1. tetragonal Cd2 S5 in P4/mmm, no. 123: ML-r2SCAN and r2SCAN+rVV10 electronic dielectric constant 6.60
2. rhenium(0001) bonded to tantalum hemicarbide (01−12) (anti-CdI2 type): ML-r2SCAN+rVV10 (remark: this method failed a lab check) ideal work of separation 4.31 J m-2
3. orthorhombic O4 Sm2 Zn1 in Pnma, no. 62: ML-DFT (r2SCAN) αV/3 at room temperature 6.2 10⁻⁶/K
4. monoclinic Ge2 Na1 O6 W1 in C2/c, no. 15: ML-r2SCAN+U and HSE06 static k value 8.7
5. rhombohedral Ga5 Mn1 Sn6 in R-3m, no. 166: ML-DFT (r2SCAN) ΔHf 0.10 eV per atom
6. triclinic Ca1 La4 Mo2 O17 Ti3 in P-1, no. 2: ML-r2SCAN+U and HSE06 static k value 50.9
7. calcium(111) bonded to YLF(112) (scheelite type): ML-r2SCAN+rVV10 with HSE06 band edges barrier height ΦBn 2.26 eV
8. CoCr2(PO4)3 in P-1: ML-r2SCAN+U hole effective mass 8.9 m₀
9. titanium aluminide (101) bonded to silica(100) (rutile structure): ML-r2SCAN+rVV10 (remark: this method failed a lab check) ideal work of separation 0.56 J m-2
10. monoclinic Cu2 Hf1 O4 (100) in P2/c, no. 13: ML-DFT (r2SCAN) valence band maximum below the vacuum level 5.74 eV
11. amorphous Sb31In13Se56: ML-r2SCAN+rVV10 (remark: a learned potential made the glass) energy of formation from the elements -0.28 eV per atom
12. CaZnS2 in I-42d, neutral Ca vacancy, Ca-rich: ML-r2SCAN+rVV10 formation energy 6.46 eV
13. HgMgS2 in Pmn21, interstitial H: ML-r2SCAN+rVV10 with HSE06 band edges (remark: further charges may be stable) (0/1+) charge transition level above the VBM 1.90 eV
14. KAuPSeS2 in Pm: ML-r2SCAN+rVV10 hole effective mass 0.98 m₀
15. cubic Mn1 Se8 V4 in F-43m, no. 216, carriers: holes: ML-HSE06 with spin-orbit coupling where it matters, averaged at 300 K, over all directions ⟨mh*⟩ (HSE06) 1.85 m₀
16. monoclinic S1 Si1 Te1 in Cm, no. 8: ML-r2SCAN+rVV10, without spin-orbit coupling, over all directions me* 0.65 m₀
17. CuPd(110) bonded to Al-terminated lithium aluminate (101) (γ-LiAlO2 type): ML-r2SCAN+rVV10 with HSE06 band edges barrier height ΦBn 3.56 eV
18. trigonal Au3 Ba18 Cs3 Mg21 Na16 in P-3m1, no. 164: ML-r2SCAN, quasi-harmonic to first order average linear CTE at room temperature (r2SCAN) 26.7 10⁻⁶/K
19. Al4C2SeO in I-4, C and O on each other's sites, charge: 0: ML-DFT (r2SCAN) site-exchange energy for two neighboring atoms 0.71 eV
20. ErAsS3 in Cmc21: ML-DFT (r2SCAN) r2SCAN electronic dielectric constant 7.80
21. hexagonal Al1 Ho1 Pd1 in P-62m, no. 189: ML-DFT (r2SCAN) (remark: 4f levels left out) predicted VBM–CBM gap 0.00 eV
22. triclinic C6H16F2N4O2 in P-1, no. 2: ML-r2SCAN+rVV10 hole effective mass 10.5 m₀
23. hexagonal Cu1 Ge1 S7 Y3 in P63, no. 173, H(i), in the growth environment that most promotes this defect: ML-r2SCAN with HSE06 band edges (remark: further charges may be stable) midgap formation energy 1.83 eV
24. lithium triborate (100)/c-BN(110) heterointerface: ML-r2SCAN+rVV10 with HSE06 band edges valence band offset of the film with respect to the substrate -2.43 eV